Note: every value here is a machine-learned estimate of the named method's result; none was calculated or measured. Some random noise has been added.

For reference, the estimated HSE06 sequential binding energy (energy with which the preformed neutral cluster holds one further neutral interstitial) for a single tungsten interstitial trapped by a vacancy with three Mg on neighbouring lattice sites in diamond-cubic Ge (Fd-3m) is 2.2 eV.
System: a layer of Mo(110) on a substrate of polar orthorhombic hafnia-type HfO₂(100) with 9.2e14 atoms/cm² of nitrogen sandwiched between them (remark: not checked against measurements); functional: estimated r2SCAN; work of separation: about 1.2 J m⁻².
Within the estimated r2SCAN approximation, the relaxed adhesion energy (work per area to split the interface, minimized over which surface keeps the impurity) for the V(110)/NaF(001) junction incorporating 1/2 ML of carbon (remark: not checked against measurements) takes the value 0.65 J m⁻².
Evaluating the minimum segregation energy (interface minus semiconductor interior, at the most favourable site) for the Yb/Si(111) heterointerface hosting one tantalum atom in an interstitial position (remark: an idealized interface) with estimated r2SCAN gives about -1.7 eV.
The binding energy (positive if they attract) (between neutral defects) that estimated HSE06 assigns to the selenium–lanthanum complex (SeGe–LaSi) in zinc-blende Si0.5Ge0.5 (F-43m, an ordered alloy) is 2.5 eV.
Estimated interfacial segregation energy for the TaB₂/Si(110) heterointerface hosting the ruthenium interstitial (remark: an idealized interface) (estimated r2SCAN): -1.9 eV.
Our estimated HSE06 estimate of the vacancy-dopant cluster binding energy (amount by which the neutral cluster lies below all its isolated neutral parts) for a cluster of one Bi and two B substituted next to a vacancy in Ge is 2.0 eV.
The relaxed work of separation (impurity left on the energetically preferred surface) for an overlayer of Zr(0001) on La₂O₃(0001) with fluorine at a coverage of 0.58 ML at the buried interface (remark: this method failed a lab check: a work of adhesion's change between two substrates), according to estimated r²SCAN+rVV10, is 1.43 J m⁻².
With exchange and correlation described by estimated HSE06, the pairing energy (positive = bound) for neutral defects for the Cu–W complex (Cu_Si–W_i) in zinc-blende SiGe (ordered alloy phase) is 1.9 eV.
In this work, the segregation energy (negative when the best interface site is more stable than a site inside the semiconductor) for substitutional sulfur on the Si site at the buried interface of RuO₂ (rutile type)-covered Si(001) (remark: an idealized interface) at the estimated r2SCAN level is about -2.9 eV.
